1. Ga2Ni9GeP [I-4m2]: ML-r2SCAN predicted band gap 0.0 eV
2. Hf3Zr8TiO24 [I4_1/amd, #141]: ML-r2SCAN predicted band gap 3.5 eV